Surrogate-model predictions (not calculations)

Task: estimate the ML-r2SCAN+rVV10 with HSE06 band edges result for a bromine-on-sulfur substitution (Br$_{S}$) in Ga7 S10 in R32 (growth conditions giving the lowest defect formation energy) (remark: further charges may be stable).
Answer: defect formation energy at mid-gap 0.81 eV

Q: What does ML-r2SCAN give for Mg1 Ni2 Zr2 in P4/mbm?
A: The shear modulus is 45.5 GPa.

Q: What does ML-r2SCAN+rVV10 give for non-crystalline silicon lanthanum boron oxynitride (Si$_{0.56}$La$_{0.32}$B$_{0.12}$O$_{0.44}$N$_{0.893}$) (remark: a learned potential made the glass)?
A: The tensile modulus is 115 GPa.

Task: estimate the ML-r2SCAN+rVV10 result for Mg(0001) (P6$_{3}$/mmc)/C(111) (Fd-3m) (remark: this method failed a lab check).
Answer: ideal work of separation 4.34 J m⁻²

Task: estimate the ML-r2SCAN+rVV10 result for amorphous Y44La41Bi15 oxide (remark: a learned potential made the glass).
Answer: formation energy per atom -3.37 eV atom⁻¹

Q: What does ML-r2SCAN give for non-crystalline Mg$_{0.41}$Si$_{0.38}$Ti$_{0.11}$La$_{0.1}$O$_{x}$ (remark: a learned potential made the glass)?
A: The formation energy per atom is -3.06 eV atom⁻¹.

Task: estimate the ML-r2SCAN+rVV10 result for a (0001) slab of Ca1 S3 Sn1 in R-3.
Answer: surface energy σ 0.35 J m⁻²

Task: estimate the ML-r2SCAN result for a (001) slab of Be3 Mo2 W2 in C2/m.
Answer: surface energy σ 2.95 J m⁻²

Q: What does ML-DD-RSH-CAM give for a native gallium interstitial (Ga$_{i}$) in gallium(III) selenide in P6$_{1}$ (remark: further charges may be stable)?
A: The (0/−1) thermodynamic transition level above the valence band edge is 2.26 eV.

Task: estimate the ML-r2SCAN result for a neutral zinc vacancy defect (Vac$_{Zn}$) in Ge1 O5 Si1 Zn1 in Pnma (μ_Zn at the Zn-rich limit).
Answer: formation energy 6.93 eV

Q: What does ML-r2SCAN+rVV10 with HSE06 band edges give for a MgF$_{2}$(101) (P4$_{2}$/mnm)/Ga$_{2}$AsP(100) (P-4m2) [zincblende (110)] stack?
A: The E$_{v}$(film) - E$_{v}$(substrate) is -5.93 eV.

Task: estimate the ML-r2SCAN result for a neutral Rh vacancy in Mo2Rh2Pt in C2/c (Rh-rich).
Answer: formation energy 2.51 eV

Q: What does ML-r2SCAN+rVV10 give for the interface between Pd(111) and CoSi(110) (remark: this method failed a lab check)?
A: The ideal work of separation is 3.85 J m⁻².

Task: estimate the ML-r2SCAN+rVV10 with HSE06 band edges result for Pm-3m Sc3InN(110) on R-3m B(11-20) (remark: this method failed a lab check).
Answer: electron Schottky barrier 1.65 eV

Task: estimate the ML-r2SCAN result for a-Co$_{0.77}$Ti$_{0.23}$ (remark: a learned potential made the glass; the modulus is about 15% above a fully relaxed glass's).
Answer: tensile modulus 150 GPa

Task: estimate the ML-r2SCAN result for Nb2Si6Ag2Ru2Pt in P-62m.
Answer: room-temperature resistivity 41.5 μΩ·cm